Task: estimate the ML-G0W0 with spin-orbit coupling result for Nb4TlP2HO16 in P-1.
Answer: predicted E_gap 4.58 eV

Task: estimate the ML-r²SCAN+U result for the (110) surface of gadolinium orthovanadate in P-1.
Answer: VBM depth below vacuum 7.32 eV

Q: What does ML-r²SCAN+U and HSE06 give for Rb2MnBi3Pb2F18 in P-1?
A: The static k value is 18.8.

Q: What does ML-r²SCAN+rVV10 give for amorphous silicon titanium lanthanum oxide (Si0.62Ti0.21La0.17O1.915) (remark: a learned potential made the glass)?
A: The density is 3.35 g/cc.

Task: estimate the ML-r²SCAN result for the (100) surface of CoNiGa3 intermetallic in P2/m.
Answer: electron work function 4.53 eV

Q: What does ML-r²SCAN on a learned potential's paths give for Pt migration by the vacancy mechanism in Sr2PtGe in Amm2 (path: the easiest)?
A: The diffusion barrier is 1.27 eV.

Task: estimate the ML-r²SCAN with HSE06 band edges result for a rhodium substitutional on hafnium (Rh_Hf) in calcium hafnium oxide Ca6HfO8 in Fm-3m (remark: further charges may be stable).
Answer: (+/0) level relative to the valence band maximum 1.52 eV

Q: What does an ML model of the study of adsorption in HSE06 (starting from r²SCAN's structures) give for the (101) surface of KMg3Pd(NbO4)3 in C2/c?
A: The hybrid-DFT (HSE06) adsorption energy for *H is -0.72 eV.